Neural-network predictions for known or invented materials.

Sn5Hg2H2F16 (P-1), F vacancy; ML-HSE06 (remark: further charges may be stable); transition level above valence band (+1/0): 2.27 eV
GaIn2As3 (Cc, #9), As(Ga) defect; ML-HSE06 (remark: further charges may be stable); transition level above valence band (+1/0): 0.62 eV